Estimates, from a fitted model

compound | ML-estimated bandgap [electron-volts]
SrBeSnSe4 (Fdd2), 2.14
ZnHg3(TeCl2)2, 2.58
Ba3GeBi2Se8, 0.95
As2Cu2.82Ni0.18Se8 (P21/c), 0.96
K2AgBi(IBr2)2, 2.18
Al2AgBrSe3, 2.91
Tl0.9In0.92Sn0.08Se2, 1.59
Ba2PdO4, 1.26
Li3.93Al1.07TeO6, 5.03
NdTiNbPb2S8, 1.13
W0.1Nb0.9SnIr, 0.90
CoMnIrO6 (P312), 0.48
PbMo0.88W0.12O4 (I41/a), 3.55
BeEr2O4, 5.71
Sn0.96Co0.01Mo0.024W0.006O2, 3.72
CsYTe2, 2.46
MgTi1.7V0.3O5, 2.46
K2Hf0.4Zr0.6CuS4, 1.84
NdYP2O8, 7.77
TlBiS3, 1.06
Tl2TiBr6, 1.76
Gd6Mg2GeTe2S11, 2.18
FeTl0.8As0.2Se, 0.59
Ba2GdInS5, 2.90
Zn0.9Mn0.1Te, 2.29
RbZn4In5Te12, 1.54
Sm2MnZnO6, 2.15
MoO1.96Te0.04, 1.11
YTaPdO6, 1.98
Sn0.8V0.2O2, 2.81
Ca0.4Ba0.6F2, 10.53
Lu3TaO7 (Fm-3m), 4.36